# Output of a DFT surrogate for possibly hypothetical materials (not simulated directly)

With ML-r2SCAN+rVV10 with HSE06 band edges, we obtain for P-3m1 HfS2(0001) on Ia-3 In2O3(100) a band offset VBM(film) − VBM(substrate) of 1.32 eV.
Calculations on a neutral indium vacancy defect in In4NiAl11 (space group P4mm) (In-rich) with ML-r²SCAN yield a defect formation enthalpy ΔHf of 0.19 eV.
Calculations on ScZnSi3 (space group Cmmm) with ML-r²SCAN yield an E_f of -0.25 eV per atom.
With ML-r2SCAN+rVV10 with HSE06 band edges, we obtain for a selenium vacancy defect in BaLaAgSe2S (space group Cmcm) (remark: further charges may be stable) a (+/0) charge transition level above the VBM of 1.46 eV.